1. ZrMn2 (No. 227), pair of Mn_Zr and Zr_Mn antisite defects, charge: 0: ML-DFT (r2SCAN) formation energy of a close antisite pair 1.56 eV
2. Ba2Li3CuTe4 (No. 9), pair of Ba_Te and Te_Ba antisite defects, charge: 0: ML-r²SCAN+rVV10 formation energy of a close antisite pair 6.92 eV